ML-r2SCAN+rVV10 predicts that bilayer Sr2FeO3Br (remark: this method failed a lab check) has a work of separation of 0.324 J/m².
ML-r²SCAN predicts that the (101) surface plane of Ba4ZnGa (P4/mmm, tetragonal) has a work function of 2.35 eV.
ML-r²SCAN gives Y9AlCrGeC2 (P4/mmm, tetragonal) a mean linear thermal expansion at 300 K of 9.1 ppm/K.
ML-r²SCAN gives the (110) surface of Sr3MgGa2 (P4/mmm) a work function of 2.88 eV.
ML-r2SCANh predicts that Cd2ZnSe3 (Cmc2_1, orthorhombic) (remark: without LO-TO splitting) has a top optical phonon of 218 cm⁻¹.
ML-r2SCAN+rVV10 with HSE06 band edges predicts that C2/c GdNbO4(110) on P63/mmc Zr2N2S(0001), fit 2 (remark: 4f levels left out) has a valence offset (film less substrate) of -2.20 eV.
ML-r2SCAN+rVV10 gives Zn2AgGe2H5S2N4 (P-1, triclinic) a shear modulus of 17.3 GPa.
ML-HSE gives KSmS2 (R-3m, rhombohedral) an electronic permittivity of 4.43.
ML-r2SCAN+rVV10 predicts that non-crystalline 87TiO2·7.9Ga2O3·5.1Ta2O5 (remark: a learned potential made the glass) has a density of 4.55 g/cm³.
ML-r²SCAN gives Ba3Ir4Zn2 (C2/m, monoclinic) a plasma frequency of 2.23 eV.
ML-HSE gives Sc2SeSBr2 (Pmm2) an estimated band gap of 2.65 eV.
ML-HSE predicts that K4SrOS2 (P21/c) has an estimated band gap of 3.05 eV.
ML-r2SCAN+rVV10 gives R-3m B13C2(0001) on Pm-3m Ti3InN(111) (remark: this method failed a lab check) a work of separation of 5.20 J/m².
ML-r²SCAN gives Ta3Si deposited on ZrO2 (remark: a learned potential made the glass; this method failed a lab check) an effective work function of 3.98 eV.
ML-r²SCAN gives SnO(SO4) (C2/c) a hole mass of 5.0 m_e.
ML-DD-RSH-CAM with spin-orbit coupling predicts that Ga4CuTe3As2Se (P21/m) has an estimated band gap of 0.72 eV.